Estimated by a model fitted to DFT

Crystal  Method  Remark  Work of separation [J/m²]
half-Heusler YNiSb (110) on top of tetragonal copper gallium diselenide (110)  ML-estimated r²SCAN+rVV10  -  1.41
osmium (0001)–lithium carbonate (001) interface  ML-estimated r²SCAN+rVV10  this method failed a lab check: a work of adhesion's change between two substrates  0.46